Approximate values from a learned model for known or invented materials (not calculations).

With ML-r2SCAN meta-GGA, we obtain for monoclinic Sc2Pa3Nb4VIn6O32 [No. 14] a modulus of rigidity of 76 GPa.

Calculations on cubic Pd2Al3 [No. 229] with ML-r2SCAN meta-GGA yield a modulus of rigidity of 65 GPa.

Calculations on KBa3Zr4 [P63/mmc] with ML-r²SCAN+rVV10 yield a modulus of rigidity of 9.9 GPa.

Calculations on rhombohedral Rb4CdAs2 [No. 166] with ML-r2SCAN meta-GGA yield a modulus of rigidity of 5.8 GPa.